Calculated results with some random noise added

{"formula": "α-quartz SiO2", "sg": "P3221", "case": "Hf on Si's site next to interstitial Cu", "xc": "approximate HSE", "binding energy of the complex (positive = bound) for Hf(Si)^{0} + Cu(i)^{+} -> (Hf(Si)-Cu(i))^{+} [eV]": 0.3}
{"formula": "ferroelectric orthorhombic HfO2", "case": "silicon dopant on a hafnium site next to a strontium dopant on a hafnium site", "xc": "approximate HSE", "remark": "the host may rearrange around Si_Hf–Sr_Hf(0); the host may rearrange around Sr_Hf(+2)", "binding energy of the complex (positive = bound) for Fermi level at the host's own trapped hole's level [eV]": 0.59}